Estimates, from a fitted model

# ML-estimated band gap [eV]
Li2Ce(VO4)2: 2.35
Rb3Ta9(TeS8)4: 1.39
PrGaSe3: 1.70
K4Ag8Rh6Se15: 0.71
SiHg2Se4: 1.61
Na0.95K0.05GaO2: 4.62
RbH2(BrO3)3: 5.15
BaP4Rh2O14 (P-1): 2.50